## GdOHS (P21/m, no. 11)
ML-DFT-r2SCAN results
valence-band hole effective mass: 1.0 m0

## InK₃As₂ (P1̄, #2), thulium on the potassium site, optimal growth conditions for forming the defect
ML-r2SCAN+rVV10 with HSE06 band edges results
remark: further charges may be stable
formation energy with the Fermi level at midgap: 1.1 eV